* La2Mn3Se5S [No. 15]: ML-r2SCAN+SOC r2SCAN gap with the coupling 1.36 eV
* Na3La2(ScO3)3 [No. 38]: ML-r2SCAN+SOC r2SCAN gap with the coupling 3.75 eV
* LiScGe2O6 [Cm]: ML-r2SCAN+SOC r2SCAN gap with the coupling 4.50 eV
* Cs4CuGaTe4 [No. 82]: ML-r2SCAN+SOC r2SCAN gap with the coupling 1.48 eV
* LuCrOS2 [C2/m]: ML-r2SCAN+SOC r2SCAN gap with the coupling 0.81 eV
* (Cl2H5)4(P4O12) [No. 2]: ML-r2SCAN+SOC r2SCAN gap with the coupling 6.06 eV
* Li2MgSiS4 [No. 31]: ML-r2SCAN+SOC r2SCAN gap with the coupling 4.05 eV
* Mo2PSe3 [P3m1]: ML-r2SCAN+SOC r2SCAN gap with the coupling 0.68 eV
* Na2AgSb [No. 216]: ML-r2SCAN+SOC r2SCAN gap with the coupling 0.33 eV
* C14H16TiNO2 [No. 4]: ML-r2SCAN+SOC r2SCAN gap with the coupling 1.93 eV
* Ag2HfCl6 [No. 225]: ML-r2SCAN+SOC r2SCAN gap with the coupling 3.32 eV
* Ba2HfAs6PdSe11O2 [No. 5]: ML-r2SCAN+SOC r2SCAN gap with the coupling 1.01 eV
* C12H12BIN2O3 [No. 2]: ML-r2SCAN+SOC r2SCAN gap with the coupling 2.90 eV
* C13H13N3O2Te [No. 9]: ML-r2SCAN+SOC r2SCAN gap with the coupling 2.09 eV
* Sn16H12N8Zn [C2/c]: ML-r2SCAN+SOC r2SCAN gap with the coupling 0.94 eV
* CsRbNiSn [No. 11]: ML-r2SCAN+SOC r2SCAN gap with the coupling 0.51 eV